A fitted model's guesses for materials that may not exist.

crystal  symmetry  case  method  electron work function [eV]
MnCu6Zn(110) surface  C2/c, No. 15  -  ML-r²SCAN  4.4
Pb3Zr6P4  P63/mmc  (0001) surface  ML-r²SCAN  4.7
SrPd2Ge  P6222  (10-11) surface  ML-r²SCAN  2.8
A15 Nb3Au(310) surface  -  -  ML-r²SCAN  4.1
HfGeAs  P4/nmm  (001) surface  ML-r²SCAN  5.2
La2Sb(104) surface  I4/mmm, No. 139  -  ML-r²SCAN  2.9
Sc3TaN2(0001) surface  R-3m, No. 166  -  ML-r²SCAN  4.3
Rh2CrGa(100) surface  I4/mmm, No. 139  -  ML-r²SCAN  4.6